At the ML-r2SCAN+rVV10 level, ordered Cs2GeSe1.5S1.5 [P-1] shows a highest LO phonon frequency at Γ of 427 1/cm.

According to ML-r2SCAN+rVV10, C7H6Sc2O [P21/m] has a phonon free energy at 1000 K of 11 meV/atom.

According to ML-r²SCAN, ScMgPd [R3m] has an imaginary part of the interband dielectric function at 5 eV of 6.99.

At the ML-r²SCAN level, Ba2YC6 [C2/m] shows a ħω_p,min of 2.93 eV.

At the ML-r²SCAN level, BaNaIr2N2 [P-4m2] shows an imaginary part of the interband dielectric function at 0.75 eV of 18.2.

According to ML-r2SCAN+U, NiTi(LaO3)2 [C2/c] has a predicted energy gap including spin-orbit interaction of 3.25 eV.

At the ML-r²SCAN level, Sc2TaGa3Cu6 [Cm] shows an intensity reflection coefficient at 633 nm of 53.8 %.

According to ML-r²SCAN, La11CdNi4Sn6Au [Fmm2] has an atomic volume of 27.9 Å³/atom.